Learned estimates of DFT results for known or invented materials (not first-principles results)

Task: estimate the ML-r²SCAN+rVV10 result for amorphous Sn oxynitride with 18% N (remark: a learned potential made the glass).
Answer: formation energy -1.49 eV atom⁻¹

Q: What does ML-r²SCAN+rVV10 with HSE06 band edges give for P63/mmc Na3P(0001) with a P6/mmm NdGa2(10-11) overlayer (remark: this method failed a lab check; 4f levels left out)?
A: The electron Schottky barrier is -0.11 eV.

Q: What does ML-r²SCAN+rVV10 with HSE06 band edges give for NaF(110) with a V(110) overlayer?
A: The electron Schottky barrier is 1.80 eV.

Q: What does ML-DFT (r2SCAN) give for rhombohedral Ba2Pb2Ti3GeO12 in R3m, #160?
A: The hole effective mass is 1.24 m_0.

Q: What does ML-r²SCAN+rVV10 give for a-As12Se59Te29 (remark: a learned potential made the glass)?
A: The Young's modulus (Y) is 15.4 GPa.

Q: What does ML-DFT (r2SCAN) give for orthorhombic Sr3Hg3Sn2 in Cmcm, #63?
A: The predicted energy gap is 0.00 eV.

Task: estimate the ML-r²SCAN+rVV10 result for monoclinic Sr2Y7NbZn10 in C2/m, #12.
Answer: predicted energy gap 0.00 eV

Q: What does ML-hybrid DFT (HSE06) give for orthorhombic ScGaHfO5 in Pbam, #55?
A: The high-frequency dielectric constant ε∞ is 3.89.